# Estimates from a network trained on simulations for possibly hypothetical materials (not simulated directly)

- amorphous Cu62Ca35Zr3 oxide: ML-r2SCAN with HSE06's shift (remark: a learned potential made the glass; this method failed a lab check) predicted Tauc gap 3.5 eV
- CdCu2SiSeS3 (#8): ML-r²SCAN electronic permittivity 7.1
- Zn(0001)/BeAl2O4(100) stack: ML-r2SCAN+rVV10 with HSE06 band edges electron barrier 4.5 eV
- Tm3B5O12 (#53), point defect Cl_{O}, growth conditions giving the lowest defect formation energy: ML-r2SCAN with HSE06 band edges (remark: further charges may be stable) formation energy with Fermi level in mid gap 2.6 eV